A (110)-oriented surface of InKO₂ (Pna2₁) was studied in ML-DFT-r2SCAN, where its ionization potential (IP) equals 3.77 eV. The (001) surface of LiLuMg6Hg2Te10 (P-1) was studied in ML-DFT-r2SCAN, where its ionization potential (IP) equals 5.60 eV. A (011)-oriented surface of CuFHgS (Pmma) was studied in ML-DFT-r2SCAN, where its ionization potential (IP) equals 5.20 eV. Within ML-DFT-r2SCAN, a (2-10)-oriented surface of Ag₃Bi₂Fr₃O₈ (P-1) is found to have an ionization potential (IP) of 4.22 eV.